formula, space group, case, theory, remark, result
PdAlLi3, #221, "neutral palladium vacancy (V_Pd), palladium chemical potential at its upper limit", ML-r²SCAN+rVV10, -, formation enthalpy 2.25 eV
a-Te62In24Ge14, -, -, ML-r²SCAN with HSE06's shift, a learned potential made the glass; this method failed a lab check, predicted Tauc gap 0.68 eV
(100) SnGe2SeS2 surface, #57, from the bulk band edges, ML-r²SCAN+rVV10, -, E_vac − E_VBM 4.94 eV
(0001) Al2Ti6N surface, #164, -, ML-DFT (r2SCAN), -, surface formation energy 2.10 J/m2